Machine-learning estimates (not calculations)

Formula & Space group & Method & Remark & Result \\
\hline
ordered GaAsSe₀.₅S₀.₅ & Pbam & ML-HSE06 with spin-orbit coupling where it matters, averaged at 300 K, over all directions & - & average effective mass of holes with the HSE06 hybrid functional 0.67 mₑ \\
FeBaSi & P2/c & ML-r²SCAN & - & plasma frequency 1.14 eV \\
face-centered cubic Rh(100)/rhombohedral LiPb(011̄2) interface & - & ML-r2SCAN+rVV10 & this method failed a lab check & separation work 3.09 J m-2 \\
Ir₅TiSc₂B₂ & P4/mbm & ML-r²SCAN & - & B_0 252 GPa \\